Surrogate-model predictions

formula	symmetry	system	functional	remark	result
4H-SiC	-	Mg_Si-Te_Si complex	ML-predicted HSE06	shallow levels aren't counted	-1/-2 charge-state transition energy above the VBM 3.03 eV
Nb	Im-3m	In(Nb) diffusing via V(Nb), bcc	estimated r2SCAN	-	migration barrier 1.03 eV
monoclinic HfO2	-	nearest-neighbor pair of interstitial Mn and substitutional W on the Hf sublattice	ML-HSE06	-	binding energy of the complex formed via W_Hf(-1) + Mn_i(-1) → W_Hf–Mn_i(-2) 0.61 eV
α-Al2O3	-	Be_Al-Fe_Al pair	ML-estimated HSE06	-	binding energy, neutral complex from neutral partners 0.75 eV
α-quartz GeO2	-	nearest-neighbour pair of Mg occupying one Ge site and substitutional Na on the Ge site	ML-predicted HSE06	-	binding energy (positive if they attract) (Fermi level at the host's own trapped hole's level) 1.23 eV
zinc-blende InP	F-43m	B_In-F_P complex	ML-estimated HSE06	shallow levels aren't counted	thermodynamic +2/0 level above the valence band 0.98 eV
HfZrO4	Pc	H at an interstitial site as a nearest neighbour of one Na atom in place of a host Hf atom, an ordered alloy	estimated HSE06	shallow levels aren't counted	transition level above valence band (0/-2) 1.37 eV
bixbyite In2O3	-	1NN complex of Na occupying one In site with an extra Ni atom between lattice sites	estimated HSE06	-	Fermi-level-dependent binding energy at the host's own trapped hole's level 1.05 eV